# Output of a DFT surrogate for materials that may not exist (not first-principles results)

Q: What does ML-r2SCAN+rVV10 with HSE06 band edges give for W(110) on Ca-ended CaSnO3(010) (orthorhombic perovskite structure)?
A: The electron barrier is 0.04 eV.

Q: What does ML-r2SCAN+rVV10 with HSE06 band edges give for Sb(0001) on ZrO2(110) (polar orthorhombic hafnia structure)?
A: The electron barrier is 2.85 eV.

Task: estimate the ML-r2SCAN+rVV10 with HSE06 band edges result for BaF2 (111) with a Zn (0001) overlayer.
Answer: electron barrier 3.26 eV

Q: What does ML-r2SCAN+rVV10 with HSE06 band edges give for BaO (001) with a Ni (001) overlayer?
A: The electron barrier is 1.14 eV.

Task: estimate the ML-r2SCAN+rVV10 with HSE06 band edges result for La2SiO5 (−101) with a CoAl (110) overlayer.
Answer: electron barrier 2.70 eV

Q: What does ML-r2SCAN+rVV10 with HSE06 band edges give for LiCl (110) with an Ag (111) overlayer?
A: The electron barrier is 3.94 eV.

Q: What does ML-r2SCAN+rVV10 with HSE06 band edges give for Zn(0001) on LaOBr(001) (matlockite structure)?
A: The electron barrier is 1.53 eV.

Q: What does ML-r2SCAN+rVV10 with HSE06 band edges give for CuAu(101) on Y2Si2O7(111) (thortveitite structure)?
A: The electron barrier is 2.89 eV.